Ti-Ni-Zn compound TiNiZn₃ (Pm3̄m, no. 221) by ML-DFT (r2SCAN) => reflectance (650 nm) 54.1 %
Pd-Ag compound Pd₇Ag₅ (Pmm2, no. 25) by ML-DFT (r2SCAN) => reflectance (650 nm) 63.0 %
Al₃ScMg₂CaGe₂ (Amm2, no. 38) by ML-DFT (r2SCAN) => reflectance (650 nm) 57.3 %
Sc-Mn-Ag-In compound Sc₄MnAgIn₂ (R3̄m, no. 166) by ML-DFT (r2SCAN) => reflectance (650 nm) 46.6 %
Hf-Zn-W compound HfZn₆W (P4/mmm, no. 123) by ML-DFT (r2SCAN) => reflectance (650 nm) 49.8 %
La2PrBi2SbAs3 (P21/m) by ML-r2SCAN+rVV10 => reflectance (650 nm) 46.7 %
Y6Ir2Pd (Immm) by ML-DFT (r2SCAN) => reflectance (650 nm) 54.1 %
SrZn4CrSb3Rh4 (P4/mmm) by ML-DFT (r2SCAN) => reflectance (650 nm) 50.5 %
strontium gold zinc silicide (SrAu₇Zn₂Si₂) (C2/m, no. 12) by ML-DFT (r2SCAN) => reflectance (650 nm) 66.3 %
Sr2Co6As5 (I4/mmm) by ML-DFT (r2SCAN) => reflectance (650 nm) 50.5 %
hafnium niobium carbide (Hf₂Nb₂C₃) (C2/m, no. 12) by ML-DFT (r2SCAN) => reflectance (650 nm) 48.7 %
calcium zirconium tantalum oxide (Ca₃Zr₂TaO₆) (C2/m, no. 12) by ML-DFT (r2SCAN) => reflectance (650 nm) 52.0 %
Sr8Sm7Zn2GaPt21 (Imma) by ML-DFT (r2SCAN) => reflectance (650 nm) 53.6 %
LaCr2PN (Cmcm) by ML-DFT (r2SCAN) => reflectance (650 nm) 47.2 %
Zn-Au-Ag compound Zn₄Au₂Ag (R3̄m, no. 166) by ML-DFT (r2SCAN) => reflectance (650 nm) 85.6 %
SrVP (P4/nmm) by ML-r2SCAN+rVV10 => reflectance (650 nm) 38.1 %